Estimated by a model fitted to DFT

According to surrogate r2SCAN+rVV10, V$_3$B$_4$(001) (Immm) on top of Pd$_2$B(110) (Pnnm) has an ideal work of separation of 3.55 J m-2.
At the surrogate r2SCAN+rVV10 level, Nb(110) on CoSi(110) (FeSi structure) (remark: this method has passed no lab check, and failed one on pairs that react) shows an ideal work of separation of 3.91 J m-2.